Estimates, from a fitted model

For each compound: ML-estimated energy gap [electron volts]; ML-estimated melting point [K]; ML-estimated Debye temperature θ_D [K]
GdCd4B3S10 is 2.7, 1133, 240
Rb3Sr6Cd2Te4Cl11 is 3.6, 1057, 190
Bi(GaO2)3 is 3.1, 1530, 400
Ba2SiTe4 is 1.7, 1318, 140
Sr0.8Ce0.2H2 is 1.9, 1206, 350
ZnO0.6S0.4 is 2.9, 1833, 380
CsSnTaS5 is 1.7, 1176, 190
Zn0.94In0.06S [#186] is 3.4, 1759, 340
Bi12TeO20 is 3.0, 1154, 230
In5Sb4P [#216] is 0.25, 871, 210
BeH2S2 is 5.0, 703, 330
Hg2BCl7 is 4.0, 379, 120
Na4Ce2CdMo2O12 is 2.6, 1332, 360
Mg5Ga6HgTe15 is 1.6, 1052, 180
K0.15Na0.85SrP is 1.7, 1379, 310
In11.85Bi14.15S38 is 1.4, 1099, 210